At the ML-r2SCAN level, a (112)-oriented Mn2ScBi surface [P4/mmm] shows a work function of 3.7 eV. According to ML-r2SCAN+rVV10, Ba6Sb2PN [P2_1/c] has a shear modulus of 15 GPa.